| Formula | Symmetry | Functional | Valence-band hole effective mass [m_e] |
|---|---|---|---|
| IrO<sub>3</sub>H<sub>3</sub> | P2<sub>1</sub>2<sub>1</sub>2<sub>1</sub> | ML-r2SCAN meta-GGA | 3.5 |
| ordered Sc<sub>0.5</sub>Al<sub>0.5</sub>N | C2/m | ML-r2SCAN meta-GGA | 0.83 |
| AlBeKAs<sub>2</sub> | I-4m2 | ML-r2SCAN+rVV10 | 0.56 |
| Tl2SiTe2Se | P21/c | ML-r2SCAN+rVV10 | 0.67 |
| Si<sub>13</sub>H<sub>30</sub>C<sub>12</sub>S<sub>2</sub>O<sub>3</sub> | P2<sub>1</sub>/c | ML-r2SCAN+rVV10 | 7.2 |
| Sr2AtBr3 | R-3m | ML-r2SCAN+rVV10 | 1.39 |
| Bi<sub>4</sub>Gd<sub>6</sub>N<sub>5</sub>F<sub>15</sub> | R3 | ML-r2SCAN meta-GGA | 3.6 |
| Ag<sub>4</sub>V<sub>4</sub>La<sub>7</sub>AcO<sub>24</sub> | P6<sub>3</sub>/mmc | ML-r2SCAN meta-GGA | 6.9 |